Crystal & Space group & Case & Method & Remark & Result \\
\hline
KCa$_4$B$_3$O$_9$ & No. 40 & substitutional Cl impurity at the O site & ML-HSE06 hybrid DFT & further charges may be stable & transition level above valence band (+1/0) 5.05 eV \\
Rh$_2$La$_4$Sb & No. 122 & - & ML-r2SCAN meta-GGA & - & bulk modulus 58 GPa \\
Cu$_2$Mg$_5$Ca & No. 71 & - & ML-r2SCAN meta-GGA & - & shear modulus 20.7 GPa \\
In$_5$Tb$_3$Se$_{12}$ & No. 11 & - & ML-HSE06 hybrid DFT & - & energy of formation -1.21 eV per atom \\
CuRhMg & No. 62 & - & ML-r2SCAN meta-GGA & - & estimated band gap 0.00 eV \\
magnesium silicon phosphide (MgSiP$_2$) & No. 122 & Si-on-P antisite defect & ML-DD-RSH-CAM & further charges may be stable & transition level above valence band (+1/0) 0.61 eV \\
ScSrBrO$_6$ & No. 149 & - & ML-r2SCAN meta-GGA & - & mean electron mass 0.86 electron masses \\
W$_9$H$_{11}$ClN$_6$O$_2$ & No. 44 & - & ML-r2SCAN+rVV10 & - & mean electron mass 1.27 electron masses \\
TiCu$_3$LiTe$_4$ & No. 82 & - & ML-r2SCAN+rVV10 & - & mean linear thermal expansion at 300 K 12.8 ppm/K \\
GaBeF$_5$ & No. 160 & - & ML-r2SCAN meta-GGA & - & estimated band gap 6.79 eV \\
ZrCu$_3$Cs$_2$F$_{12}$ & No. 11 & - & ML-r2SCAN meta-GGA & - & estimated band gap 1.45 eV \\
Sr$_2$Si(100) deposited on YZn(111) & - & - & ML-r2SCAN+rVV10 & this method failed a lab check & work of separation 1.70 J/m² \\
Sr$_3$Si$_2$B$_6$O$_{16}$ & No. 2 & - & ML-HSE06 hybrid DFT & - & electronic permittivity 2.74 \\
amorphous As18Se69Te13 & - & - & ML-r2SCAN+D3 & a learned potential made the glass & estimated gap without tail states 1.38 eV \\
monolayer WSi$_2$N$_4$ in contact with HfN(100) & - & - & ML-r2SCAN+rVV10 with HSE06 band edges & this method failed a lab check & electron barrier -0.02 eV \\
Ba8Nb6Fe3Si2O31 & P4/mmm & - & ML-r2SCAN+U & - & hole mass 3.02 m_e \\
AlMoSi(11$\bar{2}$1) surface & No. 153 & - & an ML model of the study of adsorption in HSE06 (starting from r2SCAN's structures) & - & adsorption energy of H by HSE06 -0.54 eV \\
ZrSi$_2$(021)/As$_2$Te$_3$(100) interface & - & - & ML-r2SCAN+rVV10 with HSE06 band edges & this method failed a lab check & electron barrier 0.23 eV \\
body-centered tetragonal indium & - & gallium dissolved at low concentration & ML-r2SCAN meta-GGA & - & heat of solution from its element 0.41 eV \\
SnBa$_6$LiTe$_4$Se$_6$ & No. 147 & - & ML-r2SCAN+rVV10 & - & energy of formation -1.74 eV per atom \\
Sb$_2$RuB$_6$ & No. 9 & - & ML-r2SCAN meta-GGA & - & estimated band gap 0.43 eV \\
Sn$_7$ThLa$_{15}$Ge$_4$(201) surface & No. 55 & - & ML-r2SCAN meta-GGA & - & surface energy 0.91 J/m² \\
melt-quenched amorphous Si-As-S-Se (31 at.% As, 16 at.% S and 11 at.% Se, balance Si) & - & - & ML-r2SCAN+rVV10 & a learned potential made the glass & formation energy -0.12 eV/atom \\
melt-quenched amorphous Se-Sb-Ge-Si (21 at.% Sb, 9 at.% Ge and 4 at.% Si, balance Se) & - & - & ML-r2SCAN+D3 & a learned potential made the glass & formation energy -0.20 eV/atom \\